All values below are estimates from a machine-learned model of what the named method would give, not calculations or measurements. Some random noise has been added.

For reference, the ML-r2SCAN+rVV10 interfacial work of separation for W(110) bonded to X2 oxyorthosilicate-type Y2SiO5(-111) with 5.3e14 atoms/cm² of O in between (remark: this method failed a lab check: a work of adhesion's change between two substrates) is 1.3 J/m2.
Checked the ML-r2SCAN segregation energy (minimum dopant energy over interface sites minus its energy within the semiconductor) for interstitial Au at the ErSi/SiGe(001) interface (remark: an idealized interface) and got -3.29 eV.
Estimated binding energy (drop in energy from two distant neutral defects to one neutral pair) for Si (Fd-3m) with Mo at an interstitial site sitting right next to the Mo_i defect (ML-HSE06): about 0.96 eV.
The ML-HSE06 prediction for the trapping energy (energy released when the neutral cluster binds one more neutral interstitial) of a dopant-vacancy complex of composition BiV in Si after capturing a single Ta interstitial is about 3.0 eV.
The ML-HSE06 value of the neutral complex binding energy for a pair of adjacent defects in Cu2O comprising Hf at an interstitial site and the Sb-on-O substitution is 1.12 eV.
ML-HSE06 puts the pairing energy (isolated neutral defects minus neutral pair, positive if bound) for substitutional W next to interstitial Ti in Si at 2.0 eV.
Modelling V(110) on K-ended cubic perovskite-type KMgF3(001) with 8.5 Cl atoms per square nanometre between them (remark: not checked against measurements) with ML-r2SCAN, one finds that the relaxed separation energy per unit area is 0.0 J/m².
The predicted segregation energy per dopant atom for the amorphous Zr0.6Tm0.4O1.54N0.17/Si(001) heterointerface hosting a single B interstitial (remark: an idealized interface; a learned potential made the glass), using ML-r2SCAN, is about -8.4 eV.
ML-HSE06 | Sb at a site normally held by Si paired with Nb occupying one Si site at nearest-neighbour distance in silicon | binding energy (neutral pair relative to its separate neutral parts, positive if bound) | about 1.4 eV
The full dissociation energy (cost of separating the cluster into a vacancy and individual dopants, all neutral) for a monovacancy with two In and one Al substituted in its first shell in germanium, according to ML-HSE06, is about 2.49 eV.
With ML-r2SCAN+rVV10, the relaxed separation energy per unit area for a layer of TiN(001) on a substrate of MgO(110) (rock salt structure) with 8.0 Cl atoms per square nanometre sandwiched between them (remark: this method failed a lab check: a work of adhesion's change between two substrates) is 1.07 J/m².
Next is a single Cl interstitial attached to a monovacancy with two Be substituted in its first shell in silicon, where ML-HSE06 puts the attachment energy (one extra neutral interstitial joining a neutral cluster, positive if bound) at 5.0 eV.
The predicted neutral complex binding energy for the Zn_i defect with a single H interstitial as its nearest neighbour in SiGe (F-43m), using ML-HSE06, is 1.3 eV.
For the pair binding strength (energy by which the neutral pair lies below its separate neutral constituents) of interstitial Na directly beside In on the Mg sublattice in MgO, ML-HSE06 yields 0.82 eV.
The binding energy (separated minus paired, all defects neutral) that ML-HSE06 assigns to a vacancy on the F sublattice as a nearest neighbour of Be on the Ca sublattice in fluorite CaF2 is 0.3 eV.
The value we adopt for the ML-HSE06 binding energy (separated minus paired, all defects neutral) of P on the Ce sublattice as a nearest neighbour of a single Zr interstitial in fluorite CeO2 is about 3.24 eV.
